PdSi on 4H-SiC(0001); ML-r2SCAN with HSE06 band edges (remark: this method failed a lab check); Schottky barrier Φ_n 1.7 eV
AuSn on CdSe(000-1); ML-r2SCAN with HSE06 band edges (remark: this method failed a lab check); Schottky barrier Φ_n 0.0 eV